These notes report only estimates from a machine-learned model of what the named methods would give, not calculations or measurements. Some random noise has been added.

Turning to monolayer WSe2 with Au on the W sublattice sitting right next to one Cl atom adsorbed on the sheet, the ML-estimated HSE06 defect binding energy (pair and separate parts all uncharged, positive means bound) amounts to 1.5 eV.
Here the neutral-state binding energy for ZrO2 containing Cl substituting for O and an extra Cr atom between lattice sites as nearest neighbours is given by ML-estimated HSE06 as about -0.4 eV.
ML-estimated HSE06 predicts the binding energy (drop in energy from two distant neutral defects to one neutral pair) for a defect pair in zinc-blende CdTe with an extra Mo atom between lattice sites next to interstitial Cl to be 1.3 eV.
Note that the ML-estimated HSE06 binding energy (cost of moving the two defects far apart, all species neutral) for WS2 (P63/mmc) containing As on the S sublattice and the Ni_i defect as nearest neighbours is 1.42 eV.
